Estimated by a model fitted to DFT

| Formula | Space group | System | Functional | Remark | Result |
|---|---|---|---|---|---|
| Si | Fd-3m | -1 state of the interstitial Cr atom, diamond-cubic | ML-r2SCAN | - | diffusion barrier 0.77 eV |
| germanium | - | In replacing a Ge atom paired with a N_i interstitial | ML-HSE06 | shallow levels aren't counted | location of ε(0/-1) above the valence band edge 0.66 eV |
| HfSiO4 | I41/amd | Sn substituting for Si paired with a single Al atom replacing Hf at nearest-neighbour distance | ML-HSE06 | - | binding energy of the neutral pair 0.55 eV |
| tetragonal rutile SnO2 | - | single In atom replacing Sn and the Si_Sn substitutional defect side by side | estimated HSE06 | shallow levels aren't counted | transition level below conduction band (+1/0) 2.44 eV |
| β-Si3N4 | - | substitutional In on the Si site as a nearest neighbour of one C atom in place of a host Si atom | ML-predicted HSE06 | - | energy released by the reaction C_Si(0) + In_Si(0) → C_Si–In_Si(0) 1.29 eV |
| C-type Y2O3 | - | Si at a site normally held by Y and B on the Y sublattice side by side | ML-HSE06 | shallow levels aren't counted | thermodynamic +1/-1 level above the valence band 4.53 eV |
| wurtzite GaN | - | Ge replacing a Ga atom next to Se on the N site | ML-predicted HSE06 | - | binding energy (positive if they attract) (Fermi level at mid-gap) -0.7 eV |
| ZrO2 | P42/nmc | Ru interstitial with charge +1, tetragonal | estimated r2SCAN | - | rate-limiting migration barrier 2.22 eV |